Estimates, from a fitted model

For each compound: ML-estimated static dielectric constant; ML-estimated formation enthalpy [eV/atom]; ML-estimated Youngs modulus [GPa]; ML-estimated hardness H [GPa]; ML-estimated bandgap [eV]
MnBi1.4P0.6O4 (space group P42/mbc) = 15, -1.87, 85, 3.7, 2.70
NiWSe4 (nickel tungsten selenide) = 18, -0.41, 73, 3.3, 0.46
SmScSe3 (samarium scandium selenide) = 21, -2.03, 83, 2.8, 1.18
Al2 B2 Ca1 O7 = 5.7, -3.18, 102, 8.0, 6.81
Mg0.9Ba0.1O (space group Fm-3m) = 12, -3.05, 231, 9, 6.51
Br1 Ce1 O1 (space group P4/nmm) = 13, -3.29, 78, 3.4, 3.07
Ba2GdO6Ta = 39, -3.45, 183, 6.6, 4.61
ZrMg0.85Ta2Ni0.15O8 (space group P2/c) = 22, -3.24, 218, 10, 4.32
Y2Se2.7S0.3 = 16, -2.16, 78, 3.1, 2.06
Ag2 Gd1 K1 O9 S2 = 11, -1.91, 54, 2.4, 4.30
HfHgSe3 (hafnium mercury selenide) = 28, -0.97, 51, 1.5, 1.16